Task: estimate the ML-r2SCAN+rVV10 result for amorphous Ta70Mo30 oxide (remark: a learned potential made the glass).
Answer: Young's modulus 73 GPa

Q: What does ML-DFT-HSE06 give for amorphous arsenic-antimony-tellurium-selenium (52 at.% As, 19 at.% Sb, 10 at.% Te and 19 at.% Se) (remark: a learned potential made the glass)?
A: The estimated gap without tail states is 1.51 eV.

Task: estimate the ML-r2SCAN+D3 result for amorphous germanium-arsenic-tellurium-selenium (8 at.% Ge, 50 at.% As, 36 at.% Te and 6 at.% Se) (remark: a learned potential made the glass).
Answer: formation energy 0.10 eV/atom

Q: What does ML-r2SCAN+rVV10 give for a-Hf18.5In13.4Al4.4O63.7 (remark: a learned potential made the glass)?
A: The Young's modulus is 130 GPa.

Q: What does ML-DFT-r2SCAN give for Li2GaRhTi2O8 [P212121]?
A: The electron effective mass is 3.3 electron masses.

Task: estimate the ML model of a dielectric-dependent hybrid + SOC result for the YInO3/BaZr0.5Ge0.5O3 heterojunction (substrate: SrTiO3(001)) (remark: this method failed a lab check).
Answer: hole barrier from the first layer into the second 0.54 eV

Task: estimate the ML-r2SCAN+rVV10 result for the (100) face of monoclinic Ba2CuInS4 (barium copper indium sulfide) [P21, #4] (from the bulk band edges).
Answer: ionization energy 4.61 eV

Q: What does ML-r2SCAN with HSE06 band edges give for α-Ga2O3(0001) with a HfAl3 overlayer (remark: this method failed a lab check)?
A: The electron barrier is -0.06 eV.

Task: estimate the ML-r2SCAN+D3 result for amorphous germanium-silicon-selenium-sulfur (3 at.% Ge, 13 at.% Si, 80 at.% Se and 4 at.% S) (remark: a learned potential made the glass).
Answer: formation energy -0.13 eV/atom

Task: estimate the ML-r2SCAN and r2SCAN+rVV10 result for tetragonal Ra6MgZn2As6 (radium magnesium zinc arsenide) [P42/mmc, #131].
Answer: electronic permittivity 8.9

Q: What does ML-DFT-r2SCAN give for amorphous gallium-silicon-tellurium-sulfur (22 at.% Ga, 19 at.% Si, 50 at.% Te and 9 at.% S) (remark: a learned potential made the glass)?
A: The static dielectric constant is 12.0.

Q: What does ML-r2SCAN+rVV10 with HSE06 band edges give for the point defect V_Se in orthorhombic BaDyAgSe3 (barium dysprosium silver selenide) [Cmcm, #63] (remark: further charges may be stable; 4f levels left out)?
A: The transition level above valence band (+1/0) is 0.99 eV.

Task: estimate the ML-r2SCAN+rVV10 result for a-Al17.2Si9.9B5.9P3.7O63.4 (remark: a learned potential made the glass).
Answer: Young's modulus 78 GPa

Q: What does ML-r2SCAN with HSE06 band edges give for InAlP2(110) with a Mo3Ga overlayer (remark: this method failed a lab check)?
A: The electron barrier is 0.95 eV.

Task: estimate the ML-DFT-r2SCAN result for the point defect V_Si^× in monoclinic Sc2Co2Si (scandium cobalt silicide) [C2/c, #15] (Si-rich regime).
Answer: formation energy 3.54 eV

Q: What does ML-HSE06 + SOC give for the MgS/Cd0.0625Mg0.9375S0.6875Se0.3125 heterojunction (substrate: InP(001)) (remark: this method failed a lab check)?
A: The electron barrier from the first layer into the second is -0.22 eV.

Q: What does ML-DFT-HSE06 give for cubic ordered Mg0.25Zn0.75S [P-43m, #215]?
A: The estimated band gap is 3.55 eV.

Q: What does ML-r2SCAN+rVV10 with HSE06 band edges give for In(101) on Y2SiO5(−111) (X2 oxyorthosilicate structure)?
A: The electron barrier is 2.60 eV.

Task: estimate the ML-r2SCAN+rVV10 result for amorphous tin-antimony-tellurium (3 at.% Sn, 15 at.% Sb and 82 at.% Te) (remark: a learned potential made the glass).
Answer: density 5.88 g/cm³

Q: What does ML-r2SCAN with HSE06 band edges give for C on N's site in SrSiN2 [P21/c] (remark: further charges may be stable)?
A: The transition level above valence band (0/-1) is 1.49 eV.

Task: estimate the ML-DFT-r2SCAN result for the (110) face of cubic intermetallic ZnGa2 [Pa-3, #205].
Answer: work function 4.24 eV

Q: What does ML-DFT-r2SCAN give for YRh2 on c-BN(110)?
A: The interface energy is 3.49 J/m².

Q: What does ML-r2SCAN with HSE06 band edges give for Ge on Cr's site in Ca3CrN4 [Pmn21] (remark: further charges may be stable)?
A: The transition level above valence band (0/-1) is 1.23 eV.

Task: estimate the ML-DFT-HSE06 result for rhombohedral CsLi6TaO6 (cesium lithium tantalum oxide) [R-3m, #166].
Answer: estimated band gap 5.82 eV

Task: estimate the ML-r2SCAN+rVV10 result for the (113) face of tetragonal CaIr2Ge2 (calcium iridium germanide) [P4/nmm, #129].
Answer: work function 4.19 eV

Q: What does ML-r2SCAN+rVV10 give for monoclinic niobium monotelluride [P21/m, #11]?
A: The estimated band gap is 0.00 eV.

Q: What does ML-r2SCAN+rVV10 give for amorphous lanthanum-gallium-antimony alloy (57 at.% La, 37 at.% Ga and 6 at.% Sb) (remark: a learned potential made the glass)?
A: The formation energy is -0.48 eV/atom.

Task: estimate the ML-DFT-r2SCAN result for amorphous nickel-zirconium-iridium alloy (57 at.% Ni, 35 at.% Zr and 8 at.% Ir) (remark: a learned potential made the glass).
Answer: formation energy -0.37 eV/atom

Q: What does ML-DFT-r2SCAN give for Nb3ON3 [Cmmm]?
A: The estimated band gap is 0.00 eV.

Q: What does ML-HSE06 + SOC give for the In0.8125Ga0.1875As/In0.0625Al0.9375P heterojunction (substrate: GaSb(001)) (remark: this method failed a lab check)?
A: The electron barrier from the first layer into the second is 0.55 eV.

Q: What does ML-DFT-r2SCAN give for the Zn–Y exchange defect in orthorhombic intermetallic YZn [Cmcm, #63] (charge: 0)?
A: The energy to exchange two nearby atoms is 2.60 eV.

Q: What does ML-DFT-r2SCAN give for Ti2Cu3 on ZnO(000-1)?
A: The interface energy is -2.85 J/m².